Machine-learning estimates, not calculations

Formula; Method; Remark; Result
Mg (10-10)/ZrSi2 (001); ML-r²SCAN+rVV10; -; work of interfacial separation 1.66 J m⁻²
Pm-3m ErMg(100) on I4/mmm NbGa3(112); ML-r²SCAN+rVV10; -; work of interfacial separation 2.9 J m⁻²
Ti (10-11)/InTe (111); ML-r²SCAN+rVV10; -; work of interfacial separation 2.56 J m⁻²
Sr2ZnN2 (001)/Er2O2Se (01-11); ML-r²SCAN+rVV10; -; work of interfacial separation 0.92 J m⁻²
Pd3P2S8 (0001)/NaErS2 (0001); ML-r²SCAN+rVV10; -; work of interfacial separation 0.28 J m⁻²
AuBr (001)/Sr4As2O (001); ML-r²SCAN+rVV10; -; work of interfacial separation 0.39 J m⁻²
Pm-3m BaNbO3(110) on R-3c Al2O3(0001); ML-r²SCAN+rVV10; this method failed a lab check: work of separation; work of interfacial separation 1.91 J m⁻²
Co2Si (001)/LiI (100); ML-r²SCAN+rVV10; this method failed a lab check: work of separation; work of interfacial separation 0.62 J m⁻²
Nb3Si2 (110)/PtSn (10-11); ML-r²SCAN+rVV10; -; work of interfacial separation 3.74 J m⁻²
CuMnAs (001)/NdSe2 (100); ML-r²SCAN+rVV10; this method failed a lab check: work of separation; work of interfacial separation 1.5 J m⁻²
BaZnO2 (0001)/cubic CdS (110); ML-r²SCAN+rVV10; -; work of interfacial separation 0.85 J m⁻²
B-terminated ReB2 (0001) (rhenium diboride structure)/Sb (0001) interface; ML-r²SCAN+rVV10; this method has passed no lab check, and failed one on pairs that react; work of separation (WoS) 0.47 J m⁻²
Nb2GaC (0001)/Nb6C5 (11-1); ML-r²SCAN+rVV10; -; work of interfacial separation 4.2 J m⁻²
Cu3Sn (100)/YPt2 (111); ML-r²SCAN+rVV10; -; work of interfacial separation 2.76 J m⁻²
Fm-3m Au(100) on Imm2 Cu2GeTe3(010); ML-r²SCAN+rVV10; -; work of interfacial separation 1.15 J m⁻²
In (101)/GaAs (100); ML-r²SCAN+rVV10; this method failed a lab check: work of separation; work of interfacial separation 1.19 J m⁻²
P63/mcm Sc5Ge3(10-10) on P4/mmm MnGa(001); ML-r²SCAN+rVV10; -; work of interfacial separation 3.11 J m⁻²
Mo5Si3 (100)/rhombohedral Ga2O3 (10-11); ML-r²SCAN+rVV10; this method failed a lab check: work of separation; work of interfacial separation 3.04 J m⁻²
Ta5B6 (111)/hexagonal Co (0001); ML-r²SCAN+rVV10; -; work of interfacial separation 3.99 J m⁻²
Ta-terminated Ta2N (0001) (ε-Fe2N structure)/Ce (111) interface; ML-r²SCAN+rVV10; this method has passed no lab check, and failed one on pairs that react; work of separation (WoS) 3.48 J m⁻²
LaRhO3 (110)/GaAs (110); ML-r²SCAN+rVV10; -; work of interfacial separation 1.13 J m⁻²
LaCd (110)/NiB (111); ML-r²SCAN+rVV10; -; work of interfacial separation 2.67 J m⁻²
P4/mmm CoPt(001) on I4/mmm La2BiO2(101); ML-r²SCAN+rVV10; -; work of interfacial separation 2.09 J m⁻²
OsAl2 (001)/CaCN2 (11-20); ML-r²SCAN+rVV10; -; work of interfacial separation 1.2 J m⁻²
Cr3C2 (001)/LiH (100); ML-r²SCAN+rVV10; this method failed a lab check: work of separation; work of interfacial separation 1.98 J m⁻²
Li (100)/TiAl3 (101); ML-r²SCAN+rVV10; -; work of interfacial separation 2.06 J m⁻²
Pmmn Ag3Sn(100) on Pm-3m YZn(111); ML-r²SCAN+rVV10; -; work of interfacial separation 2.16 J m⁻²
Ir (100)/K2S (111); ML-r²SCAN+rVV10; this method failed a lab check: work of separation; work of interfacial separation 0.57 J m⁻²
Ti(0001) on Si-ended Mo3Si(110) (A15 structure); ML-r²SCAN+rVV10; this method has passed no lab check, and failed one on pairs that react; work of separation (WoS) 4.66 J m⁻²
Ti6Ge5 (011)/Tl (0001); ML-r²SCAN+rVV10; -; work of interfacial separation 1.65 J m⁻²
I41md NbP(001) on I4/mcm Mo5Si3(110); ML-r²SCAN+rVV10; -; work of interfacial separation 4.8 J m⁻²
Pt3Ge2 (001)/AgCu2PS4 (010); ML-r²SCAN+rVV10; this method failed a lab check: work of separation; work of interfacial separation 0.6 J m⁻²